YbPd2In3 (P6/mmm), In migration by the vacancy mechanism, path: the easiest by ML-r2SCAN on a learned potential's paths -> migration barrier 0.56 eV
tetragonal CuAl$_{2}$ (110) on a monoclinic VS$_{4}$ (11-1) substrate by ML-r2SCAN+rVV10 (remark: this method failed a lab check) -> work of separation 1.10 J m-2
OsMo$_{4}$Ta$_{3}$Zn$_{4}$ (#38) by ML-DFT-r2SCAN -> E$_{f}$ -0.10 eV/atom
AgPt$_{6}$Nb (#123) by ML-DFT-r2SCAN -> bulk modulus B 243 GPa
Ru$_{6}$Zn$_{4}$ScY (#156) by ML-DFT-r2SCAN -> bulk modulus B 169 GPa
RhP$_{2}$O$_{7}$(001) slab (#4) by ML-r2SCAN+rVV10 -> ionization energy 8.38 eV
SbAsTeSe$_{2}$ (#82) by ML-DFT-r2SCAN -> shear modulus μ 9.1 GPa
amorphous Ge15Te5Se80 by ML-r2SCAN+D3 (remark: a learned potential made the glass) -> energy of formation per atom -0.04 eV/atom
ZnCa$_{2}$SrF$_{8}$ (#2) by ML-DFT-HSE06 -> estimated E$_{gap}$ 7.67 eV
SrBF$_{5}$ (#31) by ML-r2SCAN+rVV10 -> E$_{f}$ -3.65 eV/atom
KIr2Sn2 (I4/mmm), (001) surface by an ML model of the study of adsorption in HSE06 (starting from r2SCAN's structures) -> E$_{ads}$ of CH$_{3}$ (HSE06) 1.02 eV
Zn6TeSe2O15 (C2), (10-1) surface by ML-DFT-r2SCAN -> ionization energy 7.06 eV